Machine-learning estimates for real and hypothetical materials (not first-principles results)

We ran ML-r²SCAN+rVV10 on 60La2O3·40Bi2O3 glass (remark: a learned potential made the glass) and found that its formation energy relative to the pure elements is -2.7 eV/atom.

We ran ML-r²SCAN+rVV10 on amorphous Si76Zr24 oxynitride with 60% N (remark: a learned potential made the glass) and found that its formation energy relative to the pure elements is -1.9 eV/atom.